Estimated by a model fitted to DFT

{"formula": "β-Ga2O3", "case": "complex of N replacing O and C replacing O (NO–CO)", "xc": "ML-estimated HSE06", "remark": "shallow levels aren't counted", "E_CBM - E(5+/4+) [eV]": 3.53}
{"formula": "baddeleyite-type HfO2", "case": "complex of a C interstitial defect and Lu replacing Hf (C_i–Lu_Hf)", "xc": "ML-predicted HSE06", "E_bind (positive = bound) for (Lu_Hf–C_i)[3+] formed from Lu_Hf[-] + C_i[4+] [eV]": 1.21}
{"formula": "zinc-blende GaAs", "sg": "F-43m", "case": "complex of Mn replacing Ga and Ga on the As site (MnGa–GaAs)", "xc": "ML-predicted HSE06", "E_bind (positive = bound) for neutral defects [eV]": 1.08}
{"formula": "zinc-blende AlAs", "case": "La diffusing interstitially, +3 charge state", "xc": "surrogate r2SCAN", "migration barrier [eV]": 1.75}
{"formula": "bixbyite In2O3", "case": "complex of an In interstitial and W replacing In (In_i–W_In)", "xc": "estimated HSE06", "E_bind (positive = bound) for neutral defects [eV]": 0.25}
{"formula": "α-quartz SiO2", "case": "complex of Ca replacing Si and C replacing Si (CaSi–CSi)", "xc": "estimated HSE06", "E_bind (positive = bound) for (C_Si–Ca_Si)[+] formed from C_Si[0] + Ca_Si[+] [eV]": 1.8}
{"formula": "ordered Hf0.5Zr0.5O2", "sg": "Pc", "case": "complex of W replacing Hf and Mn replacing Hf (WHf–MnHf), ordered alloy", "xc": "ML-HSE06", "E_bind (positive = bound) for neutral defects [eV]": 2.69}
{"formula": "rutile GeO2", "case": "As diffusing interstitially, +3 charge state", "xc": "ML-estimated r2SCAN", "migration barrier [eV]": 2.02}
{"formula": "CuAu-I ordered In0.5Ga0.5As", "case": "complex of Y replacing In and Si replacing Ga (YIn–SiGa), ordered alloy", "xc": "estimated HSE06", "E_bind (positive = bound) for (Si_Ga–Y_In)[+] formed from Si_Ga[+] + Y_In[0] [eV]": 0.01}
{"formula": "wurtzite GaN", "case": "complex of a Ga interstitial and Li replacing Ga (Ga_i–Li_Ga)", "xc": "ML-estimated HSE06", "E_bind (positive = bound) for (Li_Ga–Ga_i)[+] formed from Li_Ga[2-] + Ga_i[3+] [eV]": 5.58}
{"formula": "cubic Sc2O3", "sg": "Ia-3", "case": "complex of an O vacancy and Ba replacing Sc (VO–BaSc)", "xc": "ML-estimated HSE06", "remark": "shallow levels aren't counted", "E(-/2-) - E_VBM [eV]": 5.68}
{"formula": "α-Al2O3", "sg": "R-3c", "case": "complex of N replacing O and Ga replacing Al (NO–GaAl)", "xc": "estimated HSE06", "E_bind (positive = bound) for (Ga_Al–N_O)[-] formed from Ga_Al[0] + N_O[-] [eV]": 0.24}
{"formula": "alpha-SnO", "sg": "P4/nmm", "case": "Hf on Sn's site next to Na on Sn's site", "xc": "ML-estimated HSE06", "E_bind (positive = bound) for Fermi energy at the valence band edge [eV]": 0.02}
{"formula": "diamond cubic Si", "case": "complex of a substitutional Zn dopant and a substitutional Au dopant (ZnSi–AuSi)", "xc": "surrogate HSE06", "E_bind (positive = bound) for (Au_Si–Zn_Si)[0] formed from Au_Si[0] + Zn_Si[0] [eV]": 1.68}
{"formula": "β-Si3N4", "sg": "P6_3/m", "case": "complex of Nb replacing Si and Mg replacing Si (NbSi–MgSi)", "xc": "surrogate HSE06", "E_bind (positive = bound) for (Mg_Si–Nb_Si)[0] formed from Mg_Si[-] + Nb_Si[+] [eV]": 0.93}
{"formula": "diamond-cubic Ge", "sg": "Fd-3m", "case": "complex of a C interstitial defect and a substitutional Sn dopant (C_i–Sn_Ge)", "xc": "ML-predicted HSE06", "E_bind (positive = bound) for (Sn_Ge–C_i)[+] formed from Sn_Ge[0] + C_i[+] [eV]": 0.22}
{"formula": "ZnTe", "sg": "F-43m", "case": "complex of a Cr interstitial defect and Be replacing Zn (Cr_i–Be_Zn)", "xc": "ML-HSE06", "remark": "shallow levels aren't counted", "E(+/0) - E_VBM [eV]": 0.94}
{"formula": "cassiterite (SnO2)", "case": "complex of Si replacing Sn and Cl replacing O (SiSn–ClO)", "xc": "estimated HSE06", "E_bind (positive = bound) for (Cl_O–Si_Sn)[2+] formed from Cl_O[+] + Si_Sn[+] [eV]": 0.31}
{"formula": "2H-MoS2", "sg": "P6_3/mmc", "case": "complex of a Be interstitial defect and Se replacing S (Be_i–Se_S)", "xc": "estimated HSE06", "E_bind (positive = bound) for (Se_S–Be_i)[2+] formed from Se_S[0] + Be_i[2+] [eV]": -0.05}
{"formula": "tetragonal ZrO2", "case": "Ni diffusing interstitially, +1 charge state", "xc": "ML-r2SCAN", "migration barrier [eV]": 1.77}
{"formula": "rhombohedral LiTaO3", "case": "Mn diffusing interstitially, +2 charge state", "xc": "ML-predicted r2SCAN", "migration barrier [eV]": 1.59}
{"formula": "rutile TiO2", "sg": "P42/mnm", "case": "Al on Ti's site next to Cu on Ti's site", "xc": "ML-HSE06", "remark": "shallow levels aren't counted", "E_CBM - E(2-/3-) [eV]": 2.05}
{"formula": "rhombohedral perovskite LaAlO3", "case": "complex of a H interstitial defect and Nb replacing Al (H_i–Nb_Al)", "xc": "ML-estimated HSE06", "remark": "shallow levels aren't counted", "E(+/0) - E_VBM [eV]": 4.02}
{"formula": "orthorhombic YF3", "case": "Br diffusing interstitially, +1 charge state", "xc": "ML-predicted r2SCAN", "migration barrier [eV]": 0.88}
{"formula": "Si2N2O", "sg": "Cmc2_1", "case": "complex of a Cl interstitial defect and B replacing Si (Cl_i–B_Si)", "xc": "ML-predicted HSE06", "E_bind (positive = bound) for (B_Si–Cl_i)[-] formed from B_Si[-] + Cl_i[0] [eV]": 0.89}
{"formula": "InGaZnO4", "sg": "P2/m", "case": "complex of a F interstitial defect and Nb replacing In (F_i–Nb_In), ordered alloy", "xc": "ML-estimated HSE06", "E_bind (positive = bound) for (Nb_In–F_i)[+] formed from Nb_In[2+] + F_i[-] [eV]": 0.86}
{"formula": "ceria (CeO₂)", "sg": "Fm3̄m", "case": "iodine replacing oxygen next to germanium replacing cerium", "xc": "surrogate HSE06", "remark": "shallow levels aren't counted", "E(5+/3+) - E_VBM [eV]": 0.34}
{"formula": "C", "sg": "Fd-3m", "case": "complex of a Mn interstitial defect and a substitutional As dopant (Mn_i–As_C)", "xc": "estimated HSE06", "remark": "shallow levels aren't counted", "E(+/0) - E_VBM [eV]": 3.54}
{"formula": "zinc-blende GaP", "case": "complex of Ta replacing Ga and Mg replacing Ga (TaGa–MgGa)", "xc": "ML-predicted HSE06", "E_bind (positive = bound) for (Mg_Ga–Ta_Ga)[+] formed from Mg_Ga[-] + Ta_Ga[2+] [eV]": 0.69}
{"formula": "hexagonal La2O3", "sg": "P-3m1", "case": "vacancy of O next to interstitial Fe", "xc": "ML-estimated HSE06", "remark": "shallow levels aren't counted", "E(0/2-) - E_VBM [eV]": 4.83}
{"formula": "4H-SiC", "sg": "P6_3mc", "case": "complex of C on the Si site and Au replacing Si (CSi–AuSi)", "xc": "ML-HSE06", "E_bind (positive = bound) for (Au_Si–C_Si)[-] formed from Au_Si[-] + C_Si[0] [eV]": 0.42}
{"formula": "zinc-blende CdTe", "case": "complex of Si replacing Cd and Br replacing Te (SiCd–BrTe)", "xc": "surrogate HSE06", "E_bind (positive = bound) for Fermi energy at the valence band edge [eV]": -0.65}